Machine-learning estimates, not calculations

{"compound": "hexagonal La2O3", "space_group": "P-3m1", "system": "Sb on La's site next to interstitial K", "method": "ML-HSE06", "binding energy of the complex (isolated defects minus complex) for (Sb_La–K_i)⁺ from Sb_La⁰ + K_i⁺ [eV]": 0.35}
{"compound": "2H-AlN", "system": "Ge_Al-Na_Al complex", "method": "estimated HSE06", "remark": "shallow levels aren't counted", "(0/-) acceptor level above the valence band [eV]": 1.29}
{"compound": "polar orthorhombic HfO2", "system": "diffusion of O-site N via O vacancies, neutral charge state", "method": "ML-estimated HSE06", "migration barrier [eV]": 2.18}
{"compound": "4H-SiC", "system": "F_C-Pd_C complex", "method": "ML-HSE06", "binding energy of the complex (isolated defects minus complex) for (F_C–Pd_C)⁰ from F_C⁺ + Pd_C⁻ [eV]": 1.9}